Estimates, from a fitted model

For each compound: ML-estimated heat conductivity [W/(m K)]; ML-estimated highest Raman-active frequency [cm⁻¹]; ML-estimated melting temperature T_m [K]; ML-estimated formation enthalpy [eV atom⁻¹]; ML-estimated bulk modulus [GPa]
K0.5Rb0.5Br (potassium rubidium bromide) = 2.06, 116, 922, -2.03, 14.4
cubic Hg0.44Cd0.56Te (mercury cadmium telluride) (F-43m, No. 216) = 1.21, 152, 1080, -0.34, 39.5
orthorhombic Ni3O4 (nickel oxide) (Pnma, No. 62) = 7.8, 628, 1536, -1.11, 164
Nd0.02Yb0.98VO4 (neodymium ytterbium vanadium oxide) = 4.18, 909, 2064, -3.14, 141
Na3HfF7 (sodium hafnium fluoride) = 1.48, 580, 1053, -3.54, 42.3
Sc0.97Ho0.03BO3 = 17.3, 1282, 1887, -3.37, 166
Sc2.93Pb0.07Fe5O12 = 6.9, 721, 1861, -2.51, 177
Hg0.95Zn0.05S (mercury zinc sulfide) = 0.83, 328, 962, -0.29, 46.3
Na5BTe4 = 1.04, 667, 873, -0.73, 17.2
CuCr1.5Sn0.5S4 (copper chromium tin sulfide) = 1.49, 389, 1347, -0.73, 85
Zr0.9Ti0.1CoSb (zirconium titanium cobalt antimonide) = 11.9, 267, 1875, -0.77, 134
TiFe4As2 = 4.42, 334, 1384, -0.38, 126
SmLiZnP2 (samarium lithium zinc phosphide) = 3.58, 368, 1623, -1.06, 70
TaAgI6 = 0.52, 184, 673, -0.46, 12.5
AgIn5S7.99Se0.01 = 2.59, 356, 1312, -0.68, 68
MgAg2SnTe4 (magnesium silver tin telluride) = 0.96, 250, 971, -0.36, 36.1
Yb3Au5O12 (ytterbium gold oxide) = 3.79, 652, 1564, -1.55, 141
Na4PbCl6 = 0.73, 222, 788, -1.80, 21.2
NaGdSeO = 2.68, 411, 1699, -2.54, 60
SrCu2Te2 (strontium copper telluride) = 1.09, 170, 1340, -0.81, 48.7
Rb3Ag2SbTeSe6 = 0.341, 252, 810, -0.64, 20.3
AgTbTe2 (silver terbium telluride) = 0.91, 156, 1363, -1.04, 45.5
Ga2Mn = 11.8, 264, 1073, -0.19, 79
Nd2Se2O7 = 2.04, 806, 1390, -2.42, 89
Cd3Bi2Te6 (cadmium bismuth telluride) = 0.75, 139, 933, -0.31, 35.2
ErMg4B3O10 = 3.46, 1360, 1673, -3.12, 139
KYO2 (potassium yttrium oxide) = 6.6, 468, 2234, -3.09, 85
InAs0.976Sb0.024 = 13.9, 220, 1135, -0.29, 58
ZnGe0.9Si0.1P2 = 21.3, 444, 1331, -0.28, 82
ZrSe5 (zirconium selenide) = 2.14, 299, 950, -0.77, 26.0
Zr0.95Y0.05O1.926 (zirconium yttrium oxide) = 4.67, 731, 2574, -3.81, 185
Nd3FeI3 = 0.75, 193, 1228, -1.10, 29.9